| Crystal | Space group | Method | Remark | Result |
|---|---|---|---|---|
| Ca65Y21Mg14 metallic glass | - | ML-r²SCAN | a learned potential made the glass | density 2.19 g/cm³ |
| Rb6MnTe4 | P6_3mc, no. 186 | ML-r²SCAN+rVV10 and HSE06 | - | static dielectric constant 6.6 |